Calculated results with some random noise added

Compound	Space group	Case	Functional	Remark	Result
zinc-blende GaP	-	O on the P site next to a Te atom occupying a P site	approximate HSE06	the host may rearrange around O_P–Te_P(0)	charge transition level (+2/0) below the conduction band minimum 1.66 eV
zinc-blende ZnS	-	interstitially diffusing Pt in charge state 0	approximate r2SCAN	-	migration enthalpy (in all three dimensions) 1.24 eV
zinc-blende GaAs	-	N-on-As substitution directly beside N on the As sublattice	approximate HSE06	at or just beyond a band edge in HSE06	transition level above valence band (0/-2) 1.37 eV
monoclinic ZrO2	-	C_O-Ge_Zr pair	approximate HSE06	-	+2/-2 charge-state transition energy above the VBM 3.38 eV
α-Al2O3	R-3c	complex of substitutional Ge on the Al site and Zn at a site normally held by Al at nearest-neighbour separation	approximate HSE06	-	binding energy of the complex formed via Ge_Al(+1) + Zn_Al(-1) → Ge_Al–Zn_Al(0) 0.53 eV
beta-Ga2O3	C2/m	nearest-neighbor pair of the O vacancy and substitutional C on the O sublattice	approximate HSE06	C_O–v_O(+6) may not be converged; the host may rearrange around C_O–v_O(+6); C_O(+5) may not be converged	binding energy (Fermi level at the host's own trapped hole's level) -2.26 eV
zinc-blende BAs	-	Zn on the B site paired with a B vacancy, q = -4	approximate r2SCAN	The guest and the vacancy have formal charges of one sign, so they may repel, and be kept together only by the definition; In r2SCAN a form with the empty site further from the guest, or the host further rearranged, lies up to 0.2 eV below the lowest compact form; The r2SCAN search in 216 sites also met a path whose top is at only about 3.1 eV	rate-limiting migration barrier (in all three dimensions) 2.87 eV
4H-SiC	-	Si on the C sublattice in the first coordination shell of S occupying one C site	approximate HSE06	-	binding energy evaluated at the valence band's top -0.67 eV
diamond	-	Mg_C substitution beside aluminum on the carbon site	approximate HSE06	-	transition level above valence band (+1/0) 0.76 eV
TiO2	-	diffusing Au interstitials in the +3 charge state, anatase	approximate r2SCAN	-	migration barrier (in all three dimensions) 2.12 eV
HfO2	P21/c	mobile interstitial H carrying total charge -1, monoclinic	approximate HSE06	The r2SCAN search in the smaller supercell gave a path whose top lies 0.5 eV above this path's highest saddle in that same cell	diffusion barrier (within the (1 0 0) plane) 1.61 eV
YF3	-	interstitially diffusing Si, q = +4, orthorhombic	approximate r2SCAN	1 of the search's elastic bands or relaxations gave no result, which could hide a lower path	hopping barrier for long-range diffusion (along [0 1 0]) 2.43 eV
zinc-blende CdTe	-	complex of a Te vacancy and a H atom at an interstitial site	approximate HSE06	-	binding energy evaluated at the conduction band's bottom 1.2 eV
α-quartz SiO2	P3221	Ga at a Si site next to N on the O site	approximate HSE06	-	transition level above valence band (0/-1) 3.26 eV
CuAu-I ordered InGaAs2	P-4m2	first-neighbour pair formed by Si occupying one Ga site and a single Be atom replacing Ga, an ordered alloy	approximate HSE06	Be_Ga–Si_Ga(0) can rearrange into a lower defect	binding energy, neutral complex from neutral partners 1.16 eV
SiGe, ordered as zinc blende (the real alloy is random)	-	As on Si's site next to P on Ge's site	approximate HSE06	As_Si–P_Ge(+2) can rearrange into a lower defect; As_Si–P_Ge can rearrange into a lower defect	ε(+2/+1) above the valence band maximum -0.22 eV